Machine-learning estimates for real and hypothetical materials (not calculations):

| Formula | Symmetry | Theory | Reflectance (650 nm) [%] |
|---|---|---|---|
| Cu$_6$Sc$_{23}$Ni | Fm-3m | ML-r2SCAN meta-GGA | 57 |
| Sr$_6$Y$_3$Al$_6$Sn$_2$Sb$_{13}$ | C2/m | ML-r2SCAN+rVV10 | 41 |
| GaLaPdAl | P2/m | ML-r2SCAN meta-GGA | 54 |
| Ca$_5$Zr$_9$In$_2$Rh$_8$ | C2 | ML-r2SCAN meta-GGA | 49 |
| YTaTi$_4$Ga$_4$Ir$_{10}$ | P-3m1 | ML-r2SCAN meta-GGA | 51 |
| Y$_3$RhAg$_2$In$_3$ | P-62m | ML-r2SCAN meta-GGA | 51 |
| Mg$_3$Zn$_6$Ag$_7$Pd$_2$ | I4/mcm | ML-r2SCAN meta-GGA | 84 |
| Ba2Sr3Zr2In4Ir3 | P-3m1 | ML-r2SCAN meta-GGA | 46 |
| Au$_2$Pd$_3$AgPt$_4$ | P-4m2 | ML-r2SCAN meta-GGA | 71 |
| ScMnB$_4$ | Pbam | ML-r2SCAN meta-GGA | 48 |
| RhIn2 | C2/m | ML-r2SCAN meta-GGA | 52 |
| Ta$_2$IrB$_2$ | P4/mbm | ML-r2SCAN meta-GGA | 51 |
| Ta$_2$Mn$_3$Ge | P6$_3$/mmc | ML-r2SCAN meta-GGA | 58 |
| Ca$_2$Mg$_4$IrHg | Cmmm | ML-r2SCAN meta-GGA | 63 |
| Ca$_4$ZnFe$_3$Ni$_2$Rh$_4$ | P-4m2 | ML-r2SCAN meta-GGA | 58 |
| YSc$_3$ | Pmmn | ML-r2SCAN meta-GGA | 53 |
| AcScTaO$_6$ | Cmmm | ML-r2SCAN meta-GGA | 7 |
| VRuRh | P3m1 | ML-r2SCAN meta-GGA | 67 |
| Nd$_4$Hf$_6$Nb$_3$Zn$_2$Si$_{24}$ | Immm | ML-r2SCAN meta-GGA | 54 |
| Pt$_6$GaSb | P4/mmm | ML-r2SCAN meta-GGA | 59 |
| LaSc$_5$Zn$_3$Co$_2$As$_4$ | C2/m | ML-r2SCAN meta-GGA | 45 |
| PdCu$_2$Au$_9$ | P4/mmm | ML-r2SCAN meta-GGA | 68 |
| SrIrZn4 | Pmma | ML-r2SCAN meta-GGA | 64 |
| Ir$_{14}$AgSn | P4/mmm | ML-r2SCAN meta-GGA | 74 |